Properties predicted by machine learning for real and hypothetical materials (not first-principles results):

With ML-r2SCAN+U+rVV10, we obtain for WAg2Br6 (space group I4/m) an electron effective mass m* of 2.49 m_0. Calculations on PbHf2GeO8 (space group I-42m) with ML-r2SCAN yield an electron effective mass m* of 0.49 m_0. Calculations on Sc3Sb3Mo4O21 (space group P21212) with ML-r2SCAN+rVV10 yield an electron effective mass m* of 4.3 m_0. Calculations on C22H28N2O2S2 (space group P1) with ML-r2SCAN+rVV10 yield an electron effective mass m* of 5.4 m_0. Calculations on C15H12ClTaO5 (space group P-1) with ML-r2SCAN+rVV10 yield an electron effective mass m* of 9.9 m_0. Calculations on In2SbF6 (space group P21/c) with ML-r2SCAN+U yield an electron effective mass m* of 1.26 m_0. With ML-r2SCAN+U, we obtain for KBaZrF6 (space group P3m1) an electron effective mass m* of 11.4 m_0. Calculations on Bi2Ba3 (space group P-3m1) with ML-r2SCAN+rVV10 yield an electron effective mass m* of 0.36 m_0. With ML-r2SCAN+rVV10, we obtain for C14H32La2CoO18 (space group P-1) an electron effective mass m* of 43 m_0. Calculations on Ba7ZrSi9SnSe27 (space group C2) with ML-r2SCAN+rVV10, without spin-orbit coupling yield an electron effective mass m* of 3.7 m_0. With ML-r2SCAN, we obtain for HfGa2O5 (space group Cmcm) an electron effective mass m* of 0.38 m_0. With ML-r2SCAN, we obtain for InAuMgS2 (space group P4mm) an electron effective mass m* of 0.28 m_0. With ML-r2SCAN, we obtain for LaSCl7 (space group P21/c) an electron effective mass m* of 7.1 m_0. With ML-r2SCAN, we obtain for MgCrO4·H2O (space group P-1) an electron effective mass m* of 7.6 m_0. With ML-r2SCAN, we obtain for Re3Na10Rb10K5I2O30 (space group Cc) an electron effective mass m* of 3.4 m_0. Calculations on CrMnS2O8 (space group P21) with ML-r2SCAN+U yield an electron effective mass m* of 9.7 m_0. Calculations on BiGaO3 (space group R-3c) with ML-r2SCAN yield an electron effective mass m* of 0.51 m_0. Calculations on BaFr6O4 (space group P63mc) with ML-r2SCAN yield an electron effective mass m* of 0.35 m_0. Calculations on Li6ICl5 (space group C2/m) with ML-r2SCAN yield an electron effective mass m* of 0.47 m_0. Calculations on Sr3Y2Al5H27 (space group C2/c) with ML-r2SCAN yield an electron effective mass m* of 1.42 m_0. With ML-r2SCAN+rVV10, we obtain for Bi3TbRbCs2Cl15 (space group Amm2) an electron effective mass m* of 0.85 m_0. Calculations on KRbV2Si2Mo2O16 (space group P21/c) with ML-r2SCAN+U yield an electron effective mass m* of 13.4 m_0. With ML-r2SCAN, we obtain for OsZrSrO6 (space group C2) an electron effective mass m* of 10.7 m_0. With ML-r2SCAN, we obtain for PaNa3F8 (space group I4/mmm) an electron effective mass m* of 32 m_0.